* trigonal IrGaYO6 (#143): ML-r²SCAN effective mass of holes 6.8 m0